Machine-learning estimates, not calculations

{"formula": "3C-SiC", "sg": "F-43m", "case": "Pd_C–Na_i complex", "xc": "ML-estimated HSE06", "remark": "shallow levels aren't counted", "(0/-) CTL below the CBM [eV]": 0.61}
{"formula": "monoclinic HfO2", "sg": "P2_1/c", "case": "N_O–N_i complex", "xc": "ML-predicted HSE06", "remark": "shallow levels aren't counted", "(0/2-) CTL above the VBM [eV]": 3.35}
{"formula": "theta-Al2O3", "case": "Fe_Al–Hf_Al complex", "xc": "surrogate HSE06", "pairing energy for neutral pair from neutral constituents (> 0 is attractive) [eV]": 2.57}